Estimates for ideal, clean interfaces

ML-estimated r2SCAN+rVV10 gives PtP₂(100) on a BaWO₄(001) substrate a work per unit area to separate the interface into two free surfaces of 0.84 J/m^2. ML-estimated r2SCAN+rVV10 gives Ti₂C(111) on a Pt₂B(101̄0) substrate a work per unit area to separate the interface into two free surfaces of 5.71 J/m^2. ML-estimated r2SCAN+rVV10 gives TiS₂(0001) on a PtS(100) substrate a work per unit area to separate the interface into two free surfaces of 1.17 J/m^2. ML-estimated r2SCAN+rVV10 gives NbSe₃(001) on a Ba₂ZnN₂(101) substrate (remark: this method failed a lab check: work of separation) a work per unit area to separate the interface into two free surfaces of 0.68 J/m^2. ML-estimated r2SCAN+rVV10 gives Nb₃Au(111) on a SrZn₂P₂(0001) substrate (remark: this method failed a lab check: work of separation) a work per unit area to separate the interface into two free surfaces of 2.91 J/m^2. ML-estimated r2SCAN+rVV10 gives WB₂(0001) on a NaCl(110) substrate (remark: this method failed a lab check: work of separation) a work per unit area to separate the interface into two free surfaces of 0.78 J/m^2. ML-estimated r2SCAN+rVV10 gives LaMg(110) on a ScB₂(101̄1) substrate a work per unit area to separate the interface into two free surfaces of 2.3 J/m^2. ML-estimated r2SCAN+rVV10 predicts that Sr(101̄1) on a RuAl(110) substrate has a work per unit area to separate the interface into two free surfaces of 2.23 J/m^2.